Estimated by a model fitted to DFT

[ML-estimated HSE06] zinc-blende GaAs [F-43m], Mn on Ga's site next to Ti on Ga's site (remark: shallow levels aren't counted): location of ε(0/-1) above the valence band edge = 0.89 eV
[ML-predicted HSE06] bixbyite In2O3, Hf on In's site next to Sn on In's site: pair binding energy at total charge +2 = -0.34 eV
[estimated HSE06] α-Al2O3, complex of the O_i defect and a single As atom replacing O at nearest-neighbour separation: binding energy (positive if they attract) (As_O(-1) + O_i(-2) → As_O–O_i(-3)) = -0.08 eV
[estimated HSE06] zinc-blende SiC, complex of a germanium atom occupying a silicon site and palladium at a carbon site (remark: shallow levels aren't counted): +2/+1 thermodynamic level (from VBM) = 0.49 eV
[ML-HSE06] hafnon, HfSiO4, Zn occupying one Si site paired with Ba substituting for Si at nearest-neighbour distance: binding energy (positive if they attract) (Ba_Si(0) + Zn_Si(-2) → Ba_Si–Zn_Si(-2)) = 0.72 eV
[surrogate HSE06] wurtzite GaN, Ga on N's site next to Hf on Ga's site: binding energy for Ga_N(-1) + Hf_Ga(+1) → Ga_N–Hf_Ga(0) = 0.76 eV
[ML-HSE06] diamond-cubic Ge [Fd-3m], Ba at a site normally held by Ge next to substitutional In on the Ge site: equilibrium binding energy at the valence band's top = 1.16 eV
[ML-HSE06] InGaZnO4 [P2/m], complex of P on the In sublattice and the Re-on-In substitution at nearest-neighbour separation, an ordered alloy: binding energy of the +4 complex = -0.62 eV
[estimated HSE06] diamond cubic Si [Fd-3m], 1NN complex of Pd at a site normally held by Si with a single Ni interstitial (remark: shallow levels aren't counted): transition level below conduction band (+1/0) = 0.87 eV
[ML-HSE06] o-HfO2 [Pca21], N_i defect immediately neighbouring one La atom in place of a host Hf atom (remark: shallow levels aren't counted): 0/-2 thermodynamic level (from VBM) = 2.78 eV
[ML-HSE06] rock-salt MgO, Fe on Mg's site next to interstitial Li: defect-pair binding energy for Fe_Mg(-1) + Li_i(+1) → Fe_Mg–Li_i(0) = 0.76 eV
[estimated HSE06] β-Si3N4, Be on Si's site next to a vacancy of N: fixed-charge binding energy (q = +1) = 3.72 eV
[estimated HSE06] zinc-blende AlAs, lithium on the aluminum site beside lanthanum on the aluminum site (remark: shallow levels aren't counted): transition level above valence band (-1/-2) = 0.81 eV
[ML-estimated r2SCAN] ZrO2 [P42/nmc], Al on interstitial sites carrying total charge +3, tetragonal: migration barrier = 2.19 eV
[ML-predicted HSE06] diamond, Mg on C's site next to interstitial Co: neutral binding energy = 5.14 eV
[ML-estimated HSE06] α-quartz SiO2, Sn on the Si sublattice immediately neighbouring substitutional Cd on the Si site: energy gain upon Cd_Si(-2) + Sn_Si(0) → Cd_Si–Sn_Si(-2) = -0.03 eV